Estimates from a network trained on simulations for known or invented materials (not simulated directly):

Within ML-r²SCAN, Sm4Zr3O12 in P-1 (temp. 300 K) is found to have a lattice thermal conductivity without isotope scattering of 5.4 W m-1 K-1.
Within ML-r²SCAN, Ga5Sb3Te3 in Pmm2 (temperature: 300) is found to have an isotopically pure average lattice thermal conductivity at 300 K (r2SCAN, BTE) of 6.0 W m-1 K-1.
Within ML-r2SCAN+rVV10, Zn21Cd7Hg4S32 in Pm (at 300 K) is found to have a lattice thermal conductivity without isotope scattering of 2.58 W m-1 K-1.
Within ML-r²SCAN, YPS4 in I41/acd (temp. 300 K) is found to have a lattice thermal conductivity without isotope scattering of 1.51 W m-1 K-1.
Sn3Ir2S3 in R-3 (temperature: 300) was studied in ML-r²SCAN, where its isotopically pure average lattice thermal conductivity at 300 K (r2SCAN, BTE) equals 10.2 W m-1 K-1.
Zn3In2Te6 in Cm was studied in ML-r2SCAN+rVV10, where its isotopically pure average lattice thermal conductivity at 300 K (r2SCAN, BTE) equals 3.6 W m-1 K-1.
PtSnO4 in P2/c was studied in ML-r²SCAN, where its isotopically pure average lattice thermal conductivity at 300 K (r2SCAN, BTE) equals 33 W m-1 K-1.
NbV3SiTe2Se5 in P1 was studied in ML-r2SCAN+rVV10, where its isotopically pure average lattice thermal conductivity at 300 K (r2SCAN, BTE) equals 6.9 W m-1 K-1.
Within ML-r²SCAN, BaPt3O6 in Cmmm is found to have an isotopically pure average lattice thermal conductivity at 300 K (r2SCAN, BTE) of 33 W m-1 K-1.
Sr14Pb3As12 in R3 was studied in ML-r2SCAN+rVV10, where its isotopically pure average lattice thermal conductivity at 300 K (r2SCAN, BTE) equals 0.91 W m-1 K-1.
MgHgS2 in C2/c (temp. 300 K) was studied in ML-r²SCAN, where its lattice thermal conductivity without isotope scattering equals 2.71 W m-1 K-1.
ScSbPdS5 in Pbam (temp. 300 K) was studied in ML-r²SCAN, where its lattice thermal conductivity without isotope scattering equals 4.5 W m-1 K-1.